# ML estimates for real and hypothetical materials (not calculations)

ML-r2SCAN+rVV10 with HSE06 band edges run on Al(111)/ZrO2(210) (polar orthorhombic hafnia structure) stack finished: ΦBn = 1.3 eV
ML-r2SCAN+rVV10 with HSE06 band edges run on Sn(100)/LiTaO3(10−10) (lithium niobate structure) stack finished: ΦBn = 1.1 eV
ML-r2SCAN+rVV10 with HSE06 band edges run on Au(111)/BeO(11−20) (wurtzite structure) stack finished: ΦBn = 5.7 eV
ML-r2SCAN+rVV10 with HSE06 band edges run on Ir(111)/AlN(10−10) (wurtzite structure) stack finished: ΦBn = 3.5 eV
ML-r2SCAN+rVV10 with HSE06 band edges run on Hf(0001)/KCl(001) (rock salt structure) stack finished: ΦBn = 1.8 eV
ML-r2SCAN+rVV10 with HSE06 band edges run on Ir(001)/CaO(001) (rock salt structure) stack finished: ΦBn = 2.9 eV
ML-r2SCAN+rVV10 with HSE06 band edges run on Pb(111) on SrMoO4(001) (scheelite structure) finished: ΦBn = 0.9 eV
ML-r2SCAN+rVV10 with HSE06 band edges run on Cd(0001)/MgSiN2(100) (β-NaFeO2 structure) stack finished: ΦBn = 3.2 eV
ML-r2SCAN+rVV10 with HSE06 band edges run on Ag(111)/SrF2(110) (fluorite structure) stack finished: ΦBn = 4.3 eV
ML-r2SCAN+rVV10 with HSE06 band edges run on Pt(111)/MoO3(100) (molybdite structure) stack finished: ΦBn = 0.4 eV
ML-r2SCAN+rVV10 with HSE06 band edges run on Re(0001) on BaF2(111) (fluorite structure) finished: ΦBn = 3.2 eV
ML-r2SCAN+rVV10 with HSE06 band edges run on Tl(0001)/HfO2(001) (tetragonal zirconia structure) stack finished: ΦBn = 1.3 eV
ML-r2SCAN+rVV10 with HSE06 band edges run on Pb(001)/Ta2O5(100) (B-type pentoxide structure) stack finished: ΦBn = 0.4 eV
ML-r2SCAN+rVV10 with HSE06 band edges run on Pb(111)/KBr(001) (rock salt structure) stack finished: ΦBn = 2.5 eV
ML-r2SCAN+rVV10 with HSE06 band edges run on In(101)/HfGeO4(112) (scheelite structure) stack finished: ΦBn = 2.7 eV
ML-r2SCAN+rVV10 with HSE06 band edges run on In(101) on V2O5(001) (shcherbinaite structure) finished: ΦBn = 0.5 eV
ML-r2SCAN+rVV10 with HSE06 band edges run on Sb(0001)/LaOCl(001) (matlockite structure) stack finished: ΦBn = 2.0 eV
ML-r2SCAN+rVV10 with HSE06 band edges run on Sn(100)/GaN(11−20) (wurtzite structure) stack finished: ΦBn = 1.0 eV
ML-r2SCAN+rVV10 with HSE06 band edges run on V(110) on Ga2O3(01−12) (corundum structure) finished: ΦBn = 0.5 eV
ML-r2SCAN+rVV10 with HSE06 band edges run on Pd(111)/Li3PO4(110) (lithiophosphate structure) stack finished: ΦBn = 5.2 eV
ML-r2SCAN+rVV10 with HSE06 band edges run on Ni(001) on Y2SiO5(−111) (X2 oxyorthosilicate structure) finished: ΦBn = 2.9 eV
ML-r2SCAN+rVV10 with HSE06 band edges run on NiAl(110)/ZnAl2O4(001) (spinel structure) stack finished: ΦBn = 2.3 eV
ML-r2SCAN+rVV10 with HSE06 band edges run on Ta(110) on YVO4(100) (zircon structure) finished: ΦBn = 0.4 eV
ML-r2SCAN+rVV10 with HSE06 band edges run on Al3Sc(111)/Si3N4(0001) (α-silicon nitride structure) stack finished: ΦBn = 3.6 eV
ML-r2SCAN+rVV10 with HSE06 band edges run on Ba(110)/AlF3(01−12) (rhombohedral trifluoride structure) stack finished: ΦBn = 1.8 eV
ML-r2SCAN+rVV10 with HSE06 band edges run on Ta(110)/BaSO4(001) (baryte structure) stack finished: ΦBn = 3.0 eV
ML-r2SCAN+rVV10 with HSE06 band edges run on Rh(111) on KMgF3(110) (cubic perovskite structure) finished: ΦBn = 3.8 eV
ML-r2SCAN+rVV10 with HSE06 band edges run on Ag(001) on GeO2(0001) (quartz structure) finished: ΦBn = 0.2 eV
ML-r2SCAN+rVV10 with HSE06 band edges run on Cu(001)/Sn-terminated SrSnO3(010) (orthorhombic perovskite structure) stack finished: ΦBn = 0.9 eV
ML-r2SCAN+rVV10 with HSE06 band edges run on Nb(110)/Sc2Si2O7(111) (thortveitite structure) stack finished: ΦBn = 1.8 eV
ML-r2SCAN+rVV10 with HSE06 band edges run on Pb(111)/NaTaO3(001) (orthorhombic perovskite structure) stack finished: ΦBn = 0.1 eV
ML-r2SCAN+rVV10 with HSE06 band edges run on Ni(111)/PbWO4(001) (scheelite structure) stack finished: ΦBn = 1.6 eV